Predictions of a model fitted to DFT for materials that may not exist

compound & symmetry & system & theory & VBM depth below vacuum [eV] \\
\hline
trigonal AgAs2In3Se2(0001) surface & P3 & - & ML-r²SCAN+rVV10 & 5.61 \\
monoclinic rubidium niobate (RbNbO3) & Cm & (201) face & ML-r2SCAN meta-GGA & 5.11 \\
rhombohedral GaN4Sc3(11-23) surface & R3m & - & ML-r2SCAN meta-GGA & 3.89 \\
hexagonal C6N6O3(0001) surface & P63/m & - & ML-r²SCAN+D4 & 7.78 \\
triclinic GeO10Sn4(100) surface & P-1 & - & ML-r2SCAN meta-GGA & 7.87 \\
RbS & Pnnm & (101) surface & ML-r²SCAN+rVV10 & 2.90 \\
orthorhombic C7H3NO4Zn(120) surface & Pna21 & - & ML-r²SCAN+rVV10 & 6.46 \\
trigonal AlO6ScTe(0001) surface & P-31c & - & ML-r2SCAN meta-GGA & 8.29 \\
NaCuGeS3 & P2221 & (100) surface & ML-r2SCAN meta-GGA & 4.24 \\
Mg3Pb8Se11 & P321 & (10-10) surface & ML-r2SCAN meta-GGA & 5.06 \\
monoclinic Hg2Mg4S5Se5Zn4(100) surface & P21/m & - & ML-r2SCAN meta-GGA & 5.95 \\
orthorhombic Ba3GeO(100) surface & Pnma & - & ML-r2SCAN meta-GGA & 1.60 \\